Machine-learning estimates, not calculations

| compound | method | remark | result |
|---|---|---|---|
| P63/mmc WB2(0001) on C2/c CaAl4O7(100) | estimated r2SCAN+rVV10 | this method failed a lab check: work of separation | separation work 1.93 J/m^2 |
| potassium peroxide (010) with a terbium arsenide (100) overlayer | estimated r2SCAN+rVV10 | this method failed a lab check: work of separation | separation work 0.73 J/m^2 |
| P63/mmc Re(0001) on R-3m LaSb5O12(10-14) | estimated r2SCAN+rVV10 | this method failed a lab check: work of separation | separation work 2.46 J/m^2 |
| Pm-3m LaZn(110) on Ia-3 Dy2O3(110) | estimated r2SCAN+rVV10 | this method failed a lab check: work of separation | separation work 1.93 J/m^2 |
| zinc gallate (111) with a magnesium (10-11) overlayer | estimated r2SCAN+rVV10 | this method failed a lab check: work of separation | separation work 2.67 J/m^2 |
| MgAs<sub>4</sub> (100) with a boron suboxide (10-11) overlayer | estimated r2SCAN+rVV10 | - | separation work 1.87 J/m^2 |
| P4/nmm ThOSe(001) on Pnma LaAsTe(001) | estimated r2SCAN+rVV10 | - | separation work 0.67 J/m^2 |
| Cmcm TaB(001) on R-3 ZnTiO3(0001) | estimated r2SCAN+rVV10 | this method failed a lab check: work of separation | separation work 2.35 J/m^2 |
| magnesium scandium sulfide (100) with a trivanadium silicide (100) overlayer | estimated r2SCAN+rVV10 | this method failed a lab check: work of separation | separation work 2.11 J/m^2 |
| copper selenophosphate (110) with a Pt<sub>2</sub>Ge<sub>3</sub> (100) overlayer | estimated r2SCAN+rVV10 | this method failed a lab check: work of separation | separation work 1.11 J/m^2 |
| rhodium monotelluride (10-11) with a platinum (100) overlayer | estimated r2SCAN+rVV10 | - | separation work 2.83 J/m^2 |
| tantalum phosphide (101) with a SrGa<sub>4</sub> (112) overlayer | estimated r2SCAN+rVV10 | - | separation work 2 J/m^2 |
| R-3m PtCoO2(01-12) on Fm-3m Rh(100) | estimated r2SCAN+rVV10 | - | separation work 3.02 J/m^2 |
| VTc (111) with a hafnium digermanide (021) overlayer | estimated r2SCAN+rVV10 | - | separation work 4.07 J/m^2 |
| dihafnium silicide (001) with a holmium monotelluride (100) overlayer | estimated r2SCAN+rVV10 | - | separation work 2.13 J/m^2 |
| tin (100) with an AuSn (0001) overlayer | estimated r2SCAN+rVV10 | - | separation work 1.68 J/m^2 |
| strontium molybdate (112) with a hafnium dihydride (101) overlayer | estimated r2SCAN+rVV10 | this method failed a lab check: work of separation | separation work 1.13 J/m^2 |
| dicalcium silicide (100) with a tantalum (110) overlayer | estimated r2SCAN+rVV10 | this method failed a lab check: work of separation | separation work 1.67 J/m^2 |
| beryllium (0001)–germanium dioxide (100) (rutile type) interface | estimated r2SCAN+rVV10 | this method failed a lab check: a work of adhesion's change between two substrates | ideal work of separation (W<sub>sep</sub>) 1.01 J/m^2 |
| CuAu (101)–baryte-type barium sulfate (100) interface | estimated r2SCAN+rVV10 | this method failed a lab check: a work of adhesion's change between two substrates | ideal work of separation (W<sub>sep</sub>) 0.49 J/m^2 |
| P63/mmc Co(10-10) on P4/mmm TiAl(001) | estimated r2SCAN+rVV10 | - | separation work 4.98 J/m^2 |
| P6422 TaSi2(10-10) on Pm-3m LaZn(111) | estimated r2SCAN+rVV10 | - | separation work 2.91 J/m^2 |
| Ta<sub>3</sub>Al<sub>2</sub>C (100) with a Nb<sub>5</sub>Se<sub>4</sub> (100) overlayer | estimated r2SCAN+rVV10 | - | separation work 1.83 J/m^2 |
| SrGa<sub>4</sub> (101) with a Ta<sub>2</sub>AlC (0001) overlayer | estimated r2SCAN+rVV10 | - | separation work 3.56 J/m^2 |